Estimates, from a fitted model

For each compound: ML-estimated bandgap [electronvolts]; ML-estimated thermal conductivity [W/m·K]
La2Mn0.75Sr0.25TiO6, 1.93 2.15
PrTiS3, 0.38 0.90
TlAg2CrS3, 1.11 0.330
K0.02Tl0.98Se2Sb, 0.89 0.71
Rb3Na(CrTe4)2, 0.64 0.64
Zn3CdIn2Ag2S8, 2.18 1.48
LiNb2Tl3Se12, 1.19 0.65
Li2Mg3Te4, 2.94 2.26
CsBiTe2 (P2_1/c), 0.49 0.53
Sr0.03Ba0.97Te, 3.27 3.42
Cs2Ba0.7P2Pb0.3O7, 4.70 0.88
Sr0.01Ba0.99Cl2O8, 8.35 1.64
Zn0.36Cu0.64Ga2O4, 2.88 5.4
TbNa3Te3, 1.97 1.05
Ba2GaNbO6, 3.68 3.63
In0.1Ba0.9S2, 2.40 1.06
CaHfO0.38S2.62, 2.53 1.63
Nb(LiS)3, 1.59 2.88
Mg0.35Mn0.65GeN2 (Pna2_1), 2.70 9.5
Cu0.675Ga0.62Ge0.3577Sn0.0073S2 (I-42d), 2.24 2.11
Be0.25Zn0.75O, 4.06 14.6
Li3TlF6, 5.59 1.94
Nb2Bi2Si0.1Pb0.9O9, 3.19 1.08
Ca0.7Mg0.3O, 6.79 11.6